To the reader: each result here is what a machine-learned model estimates the named functional would give, not a calculation or measurement. Some random noise has been added.

In the case of interstitial Ru at the Si(001) face beneath a layer of amorphous Sc0.9Al0.1O1.5 (remark: an idealized interface; a learned potential made the glass), the segregation energy (minimum dopant energy over interface sites minus its energy within the semiconductor) from surrogate r2SCAN is -0.55 eV.
If surrogate r2SCAN is used for a single Sb atom replacing Si where Au meets Si(001) (remark: an idealized interface), the resulting minimum segregation energy (interface minus semiconductor interior, at the most favourable site) is -1.05 eV.
The predicted interface segregation energy for B occupying one Si site at the boundary between Si(111) and a film of BaGe (remark: an idealized interface), using surrogate r2SCAN, is -0.79 eV.
The surrogate r2SCAN prediction for the interfacial segregation energy of a single Cu interstitial at the buried interface of ScNi (relaxed from COD 1523178)-covered Si(001) (remark: an idealized interface) is -2.6 eV.
Result for an extra Cr atom between lattice sites at the interface of TiIr3 on Si(001) (remark: an idealized interface), surrogate r2SCAN level, best-site segregation energy: about -1.6 eV.
